Task: estimate the ML-DFT (r2SCAN) result for a-SiO$_2$/(Ac,Sc)O$_x$/a-HfO$_2$ (interlayer with Ac:Sc = 50:50 and 10.9×10¹⁴ cations cm⁻²) (remark: a learned potential made the glass; this method failed a lab check; the HfO2 is largely crystalline).
Answer: threshold voltage shift -0.413 V

Q: What does ML-DFT (r2SCAN) give for amorphous SiO2/HfO2 with an oxide layer of 75% Ga and 25% Ce (remark: a learned potential made the glass; this method failed a lab check; the HfO2 is largely crystalline)?
A: The threshold voltage shift is -0.109 V.